Properties predicted by machine learning for known or invented materials:

* glassy Si$_{0.66}$Al$_{0.32}$Sc$_{0.02}$O$_{1.594}$N$_{0.158}$: ML-HSE06 hybrid DFT (remark: a learned potential made the glass) estimated E$_{g}$ including tail states 5.01 eV
* VPt$_{3}$/Ga$_{2}$AsSb(001) contact: ML-r2SCAN meta-GGA energy per unit interface area 0.26 J/m^2
* crystalline Ti$_{3}$TaC$_{4}$ on an amorphous HfO$_{2}$ substrate: ML-r2SCAN meta-GGA (remark: a learned potential made the glass) work of separation W$_{sep}$ without relaxation 1.60 J/m^2
* BiIn$_{0.5}$Sc$_{0.5}$O$_{3}$/BiScO$_{3}$, (001) orientation, at the in-plane lattice constant of AgSbO$_{3}$: an ML model of a dielectric-dependent hybrid + spin-orbit coupling (remark: this method failed a lab check) hole barrier from BiSc$_{0.5}$In$_{0.5}$O$_{3}$ into BiScO$_{3}$ 0.03 eV
* Ni with As in solid solution (450 K): ML-r2SCAN meta-GGA intergranular segregation free energy -0.66 eV
* glassy Ge$_{29}$As$_{29}$Ga$_{5}$S$_{37}$: ML-r2SCAN meta-GGA (remark: a learned potential made the glass) zero-frequency dielectric constant 14.6
* Ba$_{2}$CaAsF$_{11}$ [Pmc2$_{1}$]: ML-r2SCAN meta-GGA G 18.5 GPa
* ZnGaSnS$_{4}$ [Imma]: ML-r2SCAN meta-GGA G 29.6 GPa